P10H12IN3O [P-1] was studied in ML-r2SCAN+rVV10, where its electron effective mass equals 3.6 electron masses.